Within ML-r2SCAN meta-GGA, Mn₄Sc₂P₃ (space group P-62m, #189) is found to have a modulus of hydrostatic compression of 106 GPa.

Ga3AlN4 (space group Cm) (at 300 K) was studied in ML-r2SCAN meta-GGA, where its median phonon scattering time for heat-carrying modes equals 115 ps.

Brᵢ in ordered Ga₀.₅Al₁.₅O₃ (space group Cm, #8) was studied in ML-r2SCAN, against HSE06's band edges, where its deepest defect level measured from the nearest band edge equals 2.21 eV.

AgCu₆Co₅InSc₁₂ (space group Immm, #71) was studied in ML-r2SCAN meta-GGA, where its transport spin polarization Pt equals 36 %.

rhodium(001) deposited on ThH2-structured diplatinum silicide (112) was studied in ML-r2SCAN+rVV10 (remark: this method failed a lab check), where its Young–Dupré contact angle equals 70 °.

PdCaB₂O₅ (space group C2, #5) was studied in ML-r2SCAN meta-GGA, where its highest transverse thin-film piezoelectric coefficient e31,f equals 0.83 C m⁻².

InAgBa₂ (space group P4/mmm, #123) was studied in ML-r2SCAN meta-GGA, where its ε″(633 nm) equals 10.6.

Within ML-r2SCAN meta-GGA, In₄RhBa (space group P3m1, #156) is found to have an Im ε_inter at ħω = 1 eV of 38.0.

PtNa₈O₆ (space group R-3, #148) was studied in ML-r2SCAN meta-GGA, where its electronic part of the polarisability (αel) equals 20.7 Å³ per formula unit.

Yb3Sc8Te6P3S (space group I-4m2) was studied in ML-r2SCAN meta-GGA, where its optical absorption per unit volume of a small spherical particle in water between 700 and 1350 nm equals 9.6 μm²/μm³.

Within ML-r2SCAN meta-GGA, BeSiAsP (space group Cc) is found to have a dimensionless Fröhlich hole–phonon coupling constant of 0.121.

Sr₂Si₂NiMo₃Cl₆O₁₃ (space group C2/c, #15) was studied in ML-r2SCAN meta-GGA, where its lattice contribution to the static dielectric constant equals 6.5.